Surrogate-model predictions

We ran ML-estimated r²SCAN+rVV10 on a Ni(001)/α-silicon nitride-structured Si3N4(10−10) stack (remark: this method failed its lab check) and found that its work of separation is 2.72 J/m². We ran ML-estimated r²SCAN+rVV10 on the Pm-3m Pd3Sn(110)/I-42d AgGaS2(101) interface (remark: this method failed a lab check: work of separation) and found that its work of separation is 1.65 J/m². We ran ML-estimated r²SCAN+rVV10 on a Pd(111)/Ta-terminated TaB2(0001) stack (remark: this method has passed no lab check, and failed one on pairs that react) and found that its work of separation is 5.53 J/m². When an In(101)/ReB2(11−20) stack is calculated with ML-estimated r²SCAN+rVV10 (remark: this method has passed no lab check, and failed one on pairs that react), the work of separation is 2.57 J/m². When the Fm-3m YSe(100)/R-3m Ba3Nb2O8(01-12) interface is calculated with ML-estimated r²SCAN+rVV10 (remark: this method failed a lab check: work of separation), the work of separation is 0.93 J/m². When the I4/mmm Ca4P2O(110)/R-3m RbHoS2(10-14) interface is calculated with ML-estimated r²SCAN+rVV10, the work of separation is 0.68 J/m². We ran ML-estimated r²SCAN+rVV10 on the P63/mmc Ru(10-11)/P6/mmm AlB2(10-11) interface and found that its work of separation is 4.24 J/m². When Fm-3m Co(100) on Pm-3m YPd3(111) is calculated with ML-estimated r²SCAN+rVV10, the work of separation is 3.01 J/m². When Mo(110) on YB6(111) (calcium hexaboride structure) is calculated with ML-estimated r²SCAN+rVV10 (remark: this method has passed no lab check, and failed one on pairs that react), the work of separation is 3.63 J/m². We ran ML-estimated r²SCAN+rVV10 on the C2/m CuAl(10-1)/Fm-3m Ag(110) interface and found that its work of separation is 2.48 J/m². We ran ML-estimated r²SCAN+rVV10 on the P-3m1 Ta2C(01-11)/I4/m Ti5Te4(110) interface and found that its work of separation is 1.73 J/m². We ran ML-estimated r²SCAN+rVV10 on the I4/mcm Hf2Si(101)/I4/mcm Ni2B(101) interface and found that its work of separation is 4.58 J/m². When a TiAl(101)/NaCl(001) stack is calculated with ML-estimated r²SCAN+rVV10 (remark: this method failed a lab check: a work of adhesion's change between two substrates), the work of separation is 0.35 J/m². We ran ML-estimated r²SCAN+rVV10 on R-3m B6As(01-12) on P63mc GaN(10-10) and found that its work of separation is 2.94 J/m². When Fm-3m ScS(100) on P21/c TaON(100) is calculated with ML-estimated r²SCAN+rVV10 (remark: this method failed a lab check: work of separation), the work of separation is 1.61 J/m². When the Fm-3m TiN(100)/I41/amd WB(112) interface is calculated with ML-estimated r²SCAN+rVV10, the work of separation is 2.91 J/m². We ran ML-estimated r²SCAN+rVV10 on P6/mmm ScB2(10-11) on P212121 BaSiO3(001) (remark: this method failed a lab check: work of separation) and found that its work of separation is 1.35 J/m². When a K(110)/corundum-structured In2O3(01−12) stack is calculated with ML-estimated r²SCAN+rVV10 (remark: this method failed a lab check: a work of adhesion's change between two substrates), the work of separation is 0.96 J/m². When the P-3m1 Zr5Te6(10-10)/Fm-3m Rh(111) interface is calculated with ML-estimated r²SCAN+rVV10, the work of separation is 3.01 J/m². When the Pnma Co2Si(101)/R-3m CuRhO2(10-14) interface is calculated with ML-estimated r²SCAN+rVV10 (remark: this method failed a lab check: work of separation), the work of separation is 3.28 J/m². We ran ML-estimated r²SCAN+rVV10 on the P63/mmc Be(0001)/R-3m RbDyS2(11-20) interface (remark: this method failed a lab check: work of separation) and found that its work of separation is 1.11 J/m². We ran ML-estimated r²SCAN+rVV10 on the Pm-3m LaZn(110)/P-421c Pd4S(100) interface and found that its work of separation is 3.56 J/m². We ran ML-estimated r²SCAN+rVV10 on the P-3m1 Ba5Nb4O15(0001)/P3121 GeO2(10-10) interface and found that its work of separation is 0.95 J/m². We ran ML-estimated r²SCAN+rVV10 on the Pbcn V2C(110)/Pm-3m NdCd(100) interface and found that its work of separation is 3.46 J/m².